- La2Au4PdZn3 (P-4m2, #115): ML-r2SCAN interband ε2 (2 eV) 12
- Y5Cu2Bi (I4/mcm, #140): ML-r2SCAN permittivity at 633 nm (ε1) -3